Surrogate-model predictions

* 3C-SiC, nearest-neighbour configuration of the H_i defect and a single Sn atom replacing Si: surrogate HSE06 binding energy evaluated at mid-gap 0.17 eV